Estimates, from a fitted model

Columns: ML-estimated Debye temperature [kelvins]; ML-estimated volume modulus [GPa]; ML-estimated modulus of elasticity [GPa]; ML-estimated thermal conductivity λ [W/m·K]
TaZrHf (Im-3m) = 160 110 81 17.1
Ta2YbSi2 = 310 150 217 16.0
Dy0.99Y0.01 = 180 41 61 8.9
La2B4PtIr = 340 160 186 8.5
Ta0.93Zr0.07 = 260 190 175 33.5
Pd2OsDy6 = 180 72 64 1.71
Cu3LaSi2 = 380 110 155 21.4
Yb2CeSi8OsRu4 = 350 160 196 2.76
HoB2Os3W = 330 280 287 9.8
PdHoSi = 300 120 154 13.8
GaNiBa3O6 = 320 100 113 1.35
ReMoGe = 350 250 292 13.5
Ti0.59Zr4.41Sn3 = 310 110 159 6.4
LaAg0.12Cu0.28S2 = 290 70 85 1.14
BaFe0.15Ni0.85S2 (P4/nmm) = 280 47 64 1.04
Ca2P5Ag6 = 230 71 86 13.0